Surrogate-model predictions

We ran ML-estimated r2SCAN+rVV10 on Cmcm ZrTe5(010) on P63/mmc InSe(0001) (remark: this method failed a lab check: work of separation) and found that its work of separation (WoS) is 0.2 J/m².